Crystal	Method	Remark	Valence band discontinuity ΔE_v (positive if higher in the first layer) [eV]
PbTiO3/SrZr0.75Hf0.25O3 on PbSnO3(001)	an ML model of a dielectric-dependent hybrid+SOC	this method failed a lab check	1.5
AgNbO3/LaGa0.5In0.5O3 on Ca0.5Pb0.5Zr0.5Sn0.5O3(001)	an ML model of a dielectric-dependent hybrid+SOC	this method failed a lab check	0.8
K0.5Na0.5TaO3–LaAl0.25Y0.75O3 heterointerface, (001) orientation, at the in-plane lattice constant of SrZrO3	an ML model of a dielectric-dependent hybrid+SOC	this method failed a lab check	0.2
PbZr0.5Ge0.5O3–Sr0.5Ca0.5Sn0.25Ti0.75O3 heterointerface, (001) orientation, at the in-plane lattice constant of SrTiO3	an ML model of a dielectric-dependent hybrid+SOC	this method failed a lab check	1.0
KTa0.25Sb0.75O3/KTa0.5Sb0.5O3 on Ba0.5Pb0.5TiO3(001)	an ML model of a dielectric-dependent hybrid+SOC	this method failed a lab check	0.0
β-Al1.5In0.5O3–β-In0.25Ga1.75O3 heterointerface, (001) orientation, at the in-plane lattice constant of β-Al1.25Ga0.75O3	an ML model of a dielectric-dependent hybrid+SOC	this method failed a lab check	-0.2
SrSn0.25Ti0.75O3–Sr0.5Pb0.5SnO3 heterointerface, (001) orientation, at the in-plane lattice constant of SrSnO3	an ML model of a dielectric-dependent hybrid+SOC	this method failed a lab check	-0.4
β-Al0.25Ga1.75O3–β-Al0.75In0.5Ga0.75O3 heterointerface, (010) orientation, at the in-plane lattice constant of β-Al1.25In0.25Ga0.5O3	an ML model of a dielectric-dependent hybrid+SOC	this method failed a lab check	-0.1
β-AlGaO3/β-Al1.5In0.25Ga0.25O3 on β-Al0.75In0.25GaO3(001)	an ML model of a dielectric-dependent hybrid+SOC	this method failed a lab check	0.2
NaTa0.25Nb0.75O3–Ba0.5Ca0.5Sn0.25Ge0.75O3 heterointerface, (001) orientation, at the in-plane lattice constant of CaTiO3	an ML model of a dielectric-dependent hybrid+SOC	this method failed a lab check	0.0
β-Al1.25In0.5Ga0.25O3–β-Al1.5Ga0.5O3 heterointerface, (001) orientation, at the in-plane lattice constant of β-Ga2O3	an ML model of a dielectric-dependent hybrid+SOC	this method failed a lab check	0.2
β-AlIn0.25Ga0.75O3–β-Al0.25In0.5Ga1.25O3 heterointerface, (010) orientation, at the in-plane lattice constant of β-Al0.25In0.25Ga1.5O3	an ML model of a dielectric-dependent hybrid+SOC	this method failed a lab check	-0.2